Machine-learning estimates, not calculations

When cubic CoGa(110) on a rhombohedral tellurium trioxide (123̄2) substrate is calculated with ML-r²SCAN+rVV10 (remark: this method failed a lab check: work of separation), the work of separation is 2.52 J/m². We ran ML-r²SCAN+rVV10 on cubic YZn(110) on a rhombohedral HgIn(011̄2) substrate and found that its work of separation is 2.02 J/m². We ran ML-r²SCAN+rVV10 on cubic gadolinium titanate (110) on a cubic magnesium ditelluride (110) substrate and found that its work of separation is 0.63 J/m². When cubic FeNi₃(100) on a tetragonal rubidium tetrafluoroaluminate (001) substrate is calculated with ML-r²SCAN+rVV10 (remark: this method failed a lab check: work of separation), the work of separation is 0.18 J/m².